Machine-learning estimates, not calculations

We ran ML-estimated r2SCAN+rVV10 on the TiSb₂ (112)/Cr₂AlC (0001) interface and found that its separation work is 3.6 J m⁻².
We ran ML-estimated r2SCAN+rVV10 on the LiF (100)/NdPdBi (110) interface and found that its separation work is 0.45 J m⁻².
We ran ML-estimated r2SCAN+rVV10 on the Mo₃Ga (110)/ScNi₂ (110) interface and found that its separation work is 5.72 J m⁻².
When the Pd₃S (111)/CaAg (001) interface is calculated with ML-estimated r2SCAN+rVV10, the separation work is 2.66 J m⁻².
When the SrMg (110)/Ni₃Si (111) interface is calculated with ML-estimated r2SCAN+rVV10, the separation work is 2.37 J m⁻².
When the ScNi₂ (110)/TiTe₂ (0001) interface is calculated with ML-estimated r2SCAN+rVV10, the separation work is 2.11 J m⁻².
When the V₃Sn (100)/rhombohedral Ga₂O₃ (101̄1) interface is calculated with ML-estimated r2SCAN+rVV10 (remark: this method failed a lab check: work of separation), the separation work is 3.14 J m⁻².
When Bi (0001)/WSi₂ (101) is calculated with ML-estimated r2SCAN+rVV10 (remark: this method has passed no lab check, and failed one on pairs that react), the ideal work of separation (W_sep) is 1 J m⁻².
We ran ML-estimated r2SCAN+rVV10 on the Mo₃Te₄ (101̄1)/Ti₃Se₄ (101̄0) interface and found that its separation work is 1.11 J m⁻².
We ran ML-estimated r2SCAN+rVV10 on Pt (111)/Hf-terminated HfB₂ (0001) (remark: this method has passed no lab check, and failed one on pairs that react) and found that its ideal work of separation (W_sep) is 6.34 J m⁻².
When the SrMg (110)/NdS (100) interface is calculated with ML-estimated r2SCAN+rVV10, the separation work is 0.82 J m⁻².
We ran ML-estimated r2SCAN+rVV10 on the BaHCl (001)/AlInAs₂ (100) [zincblende (110)] interface and found that its separation work is 0.24 J m⁻².
When the AgInSe₂ (101)/rhombohedral GeTe (112̄0) interface is calculated with ML-estimated r2SCAN+rVV10, the separation work is 0.4 J m⁻².
We ran ML-estimated r2SCAN+rVV10 on the Y₅Ge₃ (0001)/V (111) interface and found that its separation work is 2.87 J m⁻².
When Im-3m Ta(100) on P63/mmc Cr2AlC(0001) is calculated with ML-estimated r2SCAN+rVV10, the separation work is 4.78 J m⁻².
We ran ML-estimated r2SCAN+rVV10 on the Bi (0001)/SrMg₂Sb₂ (0001) interface (remark: this method failed a lab check: work of separation) and found that its separation work is 0.58 J m⁻².
We ran ML-estimated r2SCAN+rVV10 on the Au₂O₃ (110)/AlP (110) interface and found that its separation work is 3.92 J m⁻².
We ran ML-estimated r2SCAN+rVV10 on Pm-3m TbHg(100) on I4/mmm In(001) and found that its separation work is 2.25 J m⁻².
We ran ML-estimated r2SCAN+rVV10 on the Hf₃Si₂ (100)/WC (101̄0) interface and found that its separation work is 4.29 J m⁻².
When Al(111) on TaN(001) (rock salt structure) is calculated with ML-estimated r2SCAN+rVV10 (remark: this method has passed no lab check, and failed one on pairs that react), the ideal work of separation (W_sep) is 2.08 J m⁻².
When P6/mmm LaGa2(0001) on Pm-3m YZn(100) is calculated with ML-estimated r2SCAN+rVV10, the separation work is 3.19 J m⁻².
When the InBi (001)/InSe (0001) [P6̄m2] interface is calculated with ML-estimated r2SCAN+rVV10 (remark: this method failed a lab check: work of separation), the separation work is 0.24 J m⁻².
When P4/mmm MnPt(110) on Fm-3m Pt(100) is calculated with ML-estimated r2SCAN+rVV10, the separation work is 4.56 J m⁻².
When the PrCd (100)/Ti₃AlN (100) interface is calculated with ML-estimated r2SCAN+rVV10, the separation work is 2.25 J m⁻².
We ran ML-estimated r2SCAN+rVV10 on the GaP (100)/NaMgF₃ (010) interface and found that its separation work is 0.79 J m⁻².
When the PdCu₃ (110)/Cr₂O₃ (011̄2) interface is calculated with ML-estimated r2SCAN+rVV10 (remark: this method failed a lab check: work of separation), the separation work is 1.8 J m⁻².
When the SrSi₆N₈ (010)/Rb₂S (111) interface is calculated with ML-estimated r2SCAN+rVV10, the separation work is 0.38 J m⁻².
When the Hf₂N₂S (0001)/ilmenite-type CaSnO₃ (0001) interface is calculated with ML-estimated r2SCAN+rVV10, the separation work is 0.58 J m⁻².
When the Cs₂O (0001)/RhF₃ (0001) interface is calculated with ML-estimated r2SCAN+rVV10, the separation work is 1.43 J m⁻².
When the Lu (0001)/CsPbCl₃ (100) interface is calculated with ML-estimated r2SCAN+rVV10 (remark: this method failed a lab check: work of separation), the separation work is 2.43 J m⁻².
We ran ML-estimated r2SCAN+rVV10 on the PdGa (100)/HfH₂ (112) interface and found that its separation work is 2.72 J m⁻².
We ran ML-estimated r2SCAN+rVV10 on the Ga₄GeO₈ (001)/SrS (100) interface and found that its separation work is 0.9 J m⁻².